Rough figures, taken from calculations and perturbed at random.

Note on Ga for Si in plane 4 (site 1, with 2 Ge and 2 Si as neighbours) at a contact of amorphous Ti0.33(Si,Ge)0.67 on Si0.5Ge0.5, sample 3: ΔE$_{seg}$ (bulk reference) with approximate r²SCAN (VASP, unrelaxed) is 0.2 eV.
The approximate DFT-HSE06 functional places the binding energy E$_b$ for neutral defects (> 0 is attractive) for a nitrogen atom occupying an oxygen lattice site neighboring a nitrogen atom occupying an oxygen lattice site in cuprite copper(I) oxide at about 0.41 eV.
Estimated valence-band edge of In$_{0.6875}$Al$_{0.3125}$As$_{0.6875}$Sb$_{0.3125}$ above that of GaSb for In0.6875Al0.3125As0.6875Sb0.3125/GaSb on GaSb(110) (approximate HSE06 with spin–orbit coupling): about -0.3 eV.
If you need the conduction-band edge of WSe$_2$ above that of antimonene for WSe2 on antimonene, approximate r²SCAN+rVV10 with HSE06 band edges gives about 0.13 eV.
If you need the work of separation (WoS) for cubic Mg$_3$NF$_3$(100) on an orthorhombic Sr$_2$Nb$_2$O$_7$(010) substrate, approximate r²SCAN+rVV10 gives about 0.6 J m⁻².
If you need the conduction-band edge of In$_{0.375}$Ga$_{0.625}$P above that of In$_{0.3125}$Ga$_{0.6875}$As$_{0.25}$P$_{0.75}$ for an In$_{0.3125}$Ga$_{0.6875}$As$_{0.25}$P$_{0.75}$/InGaP (37.5% In) heterostructure on In$_{0.375}$Ga$_{0.625}$P(001), approximate HSE06 with spin–orbit coupling gives about 0.45 eV.
Applied to a carbon atom occupying an oxygen lattice site neighboring a carbon atom occupying an oxygen lattice site in monoclinic zirconium dioxide (remark: a level of C_O–C_O may be missing), approximate DFT-HSE06 gives the binding energy E$_b$ for neutral defects (> 0 is attractive) as 4.83 eV.
Q: What is the approximate r²SCAN+rVV10 with HSE06 band edges conduction-band edge of PtTeS above that of MoS$_2$ for monolayer PtTeS stacked on monolayer MoS$_2$? A: -1.44 eV.
The value we adopt for the approximate DFT-r2SCAN segregation energy E$_{seg}$ from the InP interior of As- or P-site Te at the In$_{0.5}$Al$_{0.5}$As-on-InP(001) interface (sheet concentration of 1.43×10¹⁴ atoms/cm²) is about 0.1 eV.
For migration of the chromium interstitial in silicon carbide (P6$_3$mc, 4H, 1+ charge state, unpaired electrons: 1) (remark: If the spin changes on the way, to 3 unpaired electrons, the barrier in r2SCAN could be as low as 3.01 eV; If the spin changes on the way, to 3 unpaired electrons, the barrier in HSE06 could be as low as 3.01 eV; If the spin changes on the way, to 5 unpaired electrons, the barrier in r2SCAN in the smaller cell could be as low as 3.12 eV), the migration energy for two-dimensional diffusion in the (0 0 1) plane expected from approximate DFT-HSE06 is 3.81 eV.
In the case of interstitial Br at the Ge/Si$_{0.25}$Ge$_{0.75}$(001) interface (sheet concentration of 0.79×10¹⁴ atoms/cm²) (remark: the alloy is an ordered stand-in), the segregation energy E$_{seg}$ from the Si$_{0.25}$Ge$_{0.75}$ interior from approximate DFT-r2SCAN is about -0.01 eV.
The table lists the approximate DFT-r2SCAN (3−/2−) level relative to the valence band maximum for the vacancy in germanium-I as about 0.19 eV.
Checked the approximate r²SCAN+rVV10 with HSE06 band edges conduction-band edge of antimonene above that of WS$_2$ for monolayer antimonene stacked on monolayer WS$_2$ and got 0.38 eV.
